Estimates, from a fitted model

For each compound: ML-estimated Debye temperature [kelvin]; ML-estimated thermal conductivity [W m⁻¹ K⁻¹]
Ga3Si4Mo2Ru9, 462 12
CaBiIO2, 202 1.3
In3B, 186 31
BrNb2Ge2C [No. 123], 319 14
HfBi2, 189 11
Ca2SbCrO6, 584 3.6
Cr2AuC, 375 16
CaLiAs, 386 4.2
ErSbTe, 230 11
CoH18C2Mo2N2O12, 359 1.4
CePd2Sn, 197 7.8
CaRhC2, 388 8
TbOs4Sb12, 265 2.6
HfAgSb, 227 9
InRu2Zr, 357 34
LaPd2In7, 206 25
LiCo0.97Al0.03O2, 644 9
MnInNi4, 318 21
Ca3V2Se2O10, 401 1.9
Mg0.06Nb0.94, 270 26
CuEu0.1Zn1.9InSe4, 242 3.0
Mn2AlRh [I-4m2], 409 10
Ba3Ta2Zn0.95Mg0.05O9, 354 2.4
Mo4As20Sb, 345 3.4
TmFeGa5, 343 26
Sr2Cr3(PO)2, 370 3.6
YbPtCu4, 273 51
Ho6.16RuAl6.84, 319 10
Bi1.4Pb0.6Pd, 149 15
SrGeN2, 402 6.8
Ga2Co, 411 35
SnBiSe, 165 0.9